Machine-learning estimates, not calculations

[surrogate r2SCAN] N₄Si₃ (No. 176), Mnᵢ diffusion, β-phase, charge state +1: migration barrier = 0.17 eV
[ML-predicted r2SCAN] GaP (F-43m), Sb migration by the interstitial mechanism, zinc-blende, charge -1: migration barrier = 0.9 eV